Machine-learning estimates, not calculations

surrogate HSE06 predicts that Ti substituting for Si as a nearest neighbour of Ga on the C sublattice in 4H-SiC has a reaction energy gain for Ga_C(+1) + Ti_Si(0) → Ga_C–Ti_Si(+1) of 0.74 eV. ML-r2SCAN predicts that vacancy-mediated F_As (V_As partner) with charge -1 in GaAs [F-43m] (zinc-blende) has a migration barrier of 2.54 eV. surrogate HSE06 gives Ca substituting for Si paired with substitutional Ge on the Si sublattice in β-Si3N4 (remark: shallow levels aren't counted) a E_C − ε(+1/0) of 5.4 eV. ML-estimated HSE06 gives Be on the Hf site next to a Be atom occupying a Hf site in monoclinic HfO2 [P21/c] a pair binding energy (Be_Hf(-2) + Be_Hf(-2) → Be_Hf–Be_Hf(-4)) of -0.43 eV. ML-predicted HSE06 gives I_Se + V_Se complex, q = +1 in ZnSe (zinc-blende) a migration energy of 2.41 eV. ML-HSE06 gives Mn on Ga's site next to Nb on Ga's site in zinc-blende GaP a binding energy with pair and constituents neutral of 1.14 eV. surrogate HSE06 gives the B_Si-Li_i pair in silicon a neutral complex dissociation energy of 1.48 eV. ML-HSE06 predicts that substitutional Re on the C sublattice diffusing with a C vacancy in charge state +2 in diamond has a migration enthalpy of 7.73 eV. estimated HSE06 predicts that an extra F atom between lattice sites and C substituting for N on neighbouring sites in wurtzite GaN has an association energy for C_N(0) + F_i(-1) → C_N–F_i(-1) of 0.63 eV. estimated HSE06 predicts that a Ti_W substitution paired with a selenium vacancy in bulk 2H-WSe2 has a binding energy evaluated at the conduction band's bottom of -0.08 eV. estimated HSE06 predicts that the Ga-on-Al substitution paired with a single Li atom replacing Al at nearest-neighbour distance in α-Al2O3 [R-3c] (remark: shallow levels aren't counted) has a transition level above valence band (0/-1) of 1.19 eV. ML-estimated HSE06 predicts that the Ti_B-Cu_i pair in zinc-blende BAs (remark: shallow levels aren't counted) has a (+1/0) level measured from the valence band maximum of 1.39 eV.